Neural-network predictions for known or invented materials (not simulated directly).

[ML-DFT (r2SCAN)] AlBiTeO6 [P312]: high-frequency dielectric constant ε_∞ = 4.42
[ML-DFT (r2SCAN)] Zn2SeS [R-3]: high-frequency dielectric constant ε_∞ (r2SCAN) = 5.82
[ML-r2SCAN0] Ba3SiSe5 [I4/mcm]: high-frequency dielectric constant ε_∞ = 5.17
[ML-r2SCAN and r2SCAN+rVV10] CdBi2S4 [C2/m]: high-frequency dielectric constant ε_∞ = 9.5
[ML-hybrid DFT (HSE06)] InTlHfSrSe5 [I4/mmm]: high-frequency dielectric constant ε_∞ = 7.83
[ML-PBE0] Rb4Hf2ZrSn2O12 [P-3m1]: high-frequency dielectric constant ε_∞ = 3.58
[ML-hybrid DFT (HSE06)] Be2Sc6Sr3F28 [R3]: high-frequency dielectric constant ε_∞ = 2.13
[ML-DFT (r2SCAN)] Ac9Cd5Ga3Te19S4 [C2/c]: high-frequency dielectric constant ε_∞ = 7.95
[ML-hybrid DFT (HSE06)] ZnCu2SiSe2S2 [C2]: high-frequency dielectric constant ε_∞ = 6.52
[ML-DFT (r2SCAN)] CuSr2LiAs2 [P-6m2]: high-frequency dielectric constant ε_∞ (r2SCAN) = 9.3
[ML-hybrid DFT (HSE06)] PtMn2O6 [Pbcn]: high-frequency dielectric constant ε_∞ = 9.3
[ML-hybrid DFT (HSE06)] SrBaO3 [Pnma]: high-frequency dielectric constant ε_∞ = 3.31
[ML-r2SCANh] Ag3Al2CSN3O9 [P-1]: high-frequency dielectric constant ε_∞ = 3.04
[ML-hybrid DFT (HSE06)] Al4Sc2Cd6O15 [C2]: high-frequency dielectric constant ε_∞ = 3.65
[ML-r2SCAN and r2SCAN+rVV10] SbS8P2 [Cmce]: high-frequency dielectric constant ε_∞ = 5.08
[ML-hybrid DFT (HSE06)] CaSnAs2O8 [P3m1]: high-frequency dielectric constant ε_∞ = 2.97